TaMoN(001) [P4/nmm]/ZnGa2O4(100) [Fd-3m] stack, coincidence cell 4; ML-r2SCAN+rVV10 with HSE06 band edges (remark: this method failed a lab check); Ec − EF at the interface 0.62 eV
MgCo2Ga5 in Immm, (010) surface; an ML model of the study of adsorption in HSE06 (starting from r2SCAN's structures); HSE06 adsorption energy of S -1.57 eV